Surrogate-model predictions

Calculations on R-3m Sb(01-15) on I4/mmm Ba2ZrO4(001) with ML-predicted r²SCAN+rVV10 (remark: this method failed a lab check: work of separation) yield a separation work of 0.4 J/m².
With ML-predicted r²SCAN+rVV10, we obtain for R-3m MoB2 (10-14) on P6/mmm YbSi2 (10-11) a separation work of 2.6 J/m².
Calculations on Pnma Co2Si (100) on P6_3/mmc YCuO2 (10-10) with ML-predicted r²SCAN+rVV10 (remark: this method failed a lab check: work of separation) yield a separation work of 1.7 J/m².
Calculations on Pmmn Cu3Ge (001) on Fm-3m Ag (110) with ML-predicted r²SCAN+rVV10 yield a separation work of 2.3 J/m².
With ML-predicted r²SCAN+rVV10, we obtain for P6/mmm ScB2(0001) on Pm-3m HfRu(100) a separation work of 6.2 J/m².
With ML-predicted r²SCAN+rVV10, we obtain for P2/c Lu2WO6(001) on Pnnm CaCl2(010) a separation work of 1.2 J/m².
Calculations on Cmcm TaB (010) on P-6m2 LiPd (0001) with ML-predicted r²SCAN+rVV10 yield a separation work of 4.3 J/m².
Calculations on Pm-3m TiTc (100) on P-4m2 CdZnTe2 (001) [zincblende (100)] with ML-predicted r²SCAN+rVV10 (remark: this method failed a lab check: work of separation) yield a separation work of 2.6 J/m².